H9 O2 S15 V1 (space group P-1)
functional: ML-r2SCAN+rVV10
electron effective mass: 11 mₑ

glassy AsSbSeS (atomic ratio As:Sb:Se:S = 24:28:30:18)
functional: ML-r2SCAN+D3
remark: a learned potential made the glass
formation energy per atom: -0.1 eV per atom

Au6 Cu5 Sc1 (space group Cmmm)
functional: ML-DFT (r2SCAN)
plasma frequency: 5.5 eV

interface of In0.375Al0.25Ga0.375As with AlAs on GaAs(001)
functional: ML-HSE06 + SOC
remark: this method failed a lab check
valence band lineup (In0.375Al0.25Ga0.375As measured from AlAs): 0.6 eV

glassy Si–Ti–O–N (18.5 at.% Si, 15.8 at.% Ti, 59.8 at.% O and 5.9 at.% N)
functional: an ML model of a learned potential
density (d): 3.0 g/cm^3

Bi7 Fr2 Na7 O15 (space group Ama2)
functional: ML-DFT (r2SCAN)
remark: without LO-TO splitting
highest optical phonon frequency at Γ: 645 cm⁻¹

F6 Hg1 In1 Nb1 (space group P1)
functional: ML-hybrid DFT (HSE06)
high-frequency dielectric constant: 3.4

O (space group C2)
functional: ML-hybrid DFT (HSE06)
estimated band gap: 4.4 eV

SnO2 (space group P42/mnm), Ni on Sn's site
functional: ML-r2SCAN with HSE06 band edges
remark: further charges may be stable
transition level ε(+/0) measured from the VBM: 0.6 eV

Au2 Ba1 In2 (space group Pnma), (111)-oriented surface
functional: ML-DFT (r2SCAN)
workfunction: 3.2 eV

glassy SiAsSbSe (atomic ratio Si:As:Sb:Se = 31:29:19:21)
functional: ML-r2SCAN+D3
remark: a learned potential made the glass
formation energy per atom: 0.0 eV per atom

LiGa(110)/Si2CN4(100) interface
functional: ML-r2SCAN+rVV10 with HSE06 band edges
remark: this method failed a lab check
Φ_Bn: 2.8 eV

F-43m AlSb(111)B on F-43m YNiSb(110), fit 2
functional: ML-r2SCAN+rVV10 with HSE06 band edges
valence band lineup (AlSb measured from YNiSb): -0.4 eV

Mo2 O6 W1 (space group P42/mnm)
functional: ML-hybrid DFT (HSE06)
high-frequency dielectric constant: 7.2

Al1 N2 Pb2 Zr4 (space group P63/mmc), (0001)-oriented surface
functional: ML-r2SCAN+rVV10
workfunction: 4.7 eV

ML MoSe2/Fe(110) interface
functional: ML-r2SCAN+rVV10 with HSE06 band edges
remark: this method failed a lab check
Φ_Bn: 0.8 eV

Ag1 Ni1 (space group Pm-3m), (111)-oriented surface
functional: ML-r2SCAN+rVV10
γ_surf: 1.6 J/m²

Ba2 Cs1 Li1 O9 Si3 (space group P-1), substitutional nitrogen impurity at the oxygen site (N_{O})
functional: ML-DD-RSH-CAM
remark: further charges may be stable
transition level ε(0/−) measured from the VBM: 4.2 eV

CuZn(110)/HfSiO4(101) (zircon type) interface
functional: ML-r2SCAN+rVV10 with HSE06 band edges
Φ_Bn: 3.5 eV

glassy NbSiAsSe (atomic ratio Nb:Si:As:Se = 32:7:31:30)
functional: ML-r2SCAN+rVV10
remark: a learned potential made the glass
mass per unit volume: 5.6 g/cm^3

Ni2 O8 Pt3 (space group R-3), absolute temperature 300 K
functional: ML-r2SCAN+U
k_L (no isotope scattering): 29 W m⁻¹ K⁻¹

CoSi2 on 4H-SiC(000-1)
functional: ML-DFT (r2SCAN)
interfacial energy σ: 1.7 J/m²

Ga8 Ir3 Yb3 (space group Immm), (112)-oriented surface
functional: ML-DFT (r2SCAN)
γ_surf: 1.3 J/m²

Li5Zn6Ag5Se8 (space group P1)
functional: ML-DFT (r2SCAN)
r2SCAN electronic dielectric constant: 9

interface of InxGa1−xP (x = 0.1875) with In0.4375Al0.375Ga0.1875P on Al0.125Ga0.875P(001)
functional: ML-HSE06 + SOC
remark: this method failed a lab check
conduction band lineup (In0.4375Al0.375Ga0.1875P measured from In0.1875Ga0.8125P): -0.3 eV

HfO2(001) [Pbca]/TeO2(110) interface
functional: ML-r2SCAN+rVV10 with HSE06 band edges
valence band lineup (HfO2 measured from TeO2): -1.5 eV

Au1 F2 Ga3 Te3 (space group P21/c)
functional: ML-r2SCAN+rVV10
shear modulus: 13 GPa

Fe2 V1 Y2 (space group P4/mbm)
functional: ML-DFT (r2SCAN)
room-temperature resistivity: 101 μΩ-cm

Cu(001)/CaCO3(10−14) (calcite type) interface
functional: ML-r2SCAN+rVV10
remark: this method failed a lab check
work of separation W_sep: 0.6 J/m²

ordered CaGa1.75Al0.25O4 (space group Pmn21)
functional: ML-DFT (r2SCAN)
m_h: 9 mₑ

P1 Sb1 Sn1 Zn1 (space group I212121), absolute temperature 300 K
functional: ML-r2SCAN+rVV10
k_L (no isotope scattering): 14 W m⁻¹ K⁻¹

Hf14 O32 Tc1 Zr1 (space group P1)
functional: ML-PBE0
static k value: 18